Surrogate-model predictions

estimated HSE06 gives the S_O-Zn_Si complex in zircon-type ZrSiO4 (remark: shallow levels aren't counted) a transition level above valence band (+4/+2) of 1.2 eV. ML-HSE06 gives Al on the Ti sublattice next to a single Li interstitial in rutile TiO2 (P42/mnm) (remark: shallow levels aren't counted) a +1/0 charge-state transition energy above the VBM of 0.35 eV. surrogate HSE06 predicts that a nearest-neighbor pair of C on the Hf site and Br substituting for O in ferroelectric orthorhombic HfO2 has an energy lowering upon pairing, Br_O(+1) + C_Hf(0) → Br_O–C_Hf(+1) of 1.92 eV. estimated HSE06 gives an empty S lattice site as a nearest neighbour of a single Mn interstitial in 2H-MoS2 a pair binding energy at total charge +1 of 2.38 eV. surrogate HSE06 gives one Cu atom in an interstitial position immediately neighbouring N substituting for Si in Si-I a binding energy (positive if they attract) (Fermi level at mid-gap) of 1.15 eV. surrogate HSE06 gives Ga on the S sublattice and Y at a site normally held by W side by side in bulk 2H-WS2 (remark: shallow levels aren't counted) a -1/-2 charge-state transition energy above the VBM of 1.22 eV. estimated HSE06 gives the first-neighbour pair formed by interstitial Fe and the W_Cd substitutional defect in zinc-blende CdTe (remark: shallow levels aren't counted) a +2/+1 level below the conduction band minimum of 0.77 eV. ML-estimated HSE06 gives C on O's site next to interstitial Li in hexagonal La2O3 (remark: shallow levels aren't counted) a transition level for +1/0 relative to the VBM of 2.97 eV.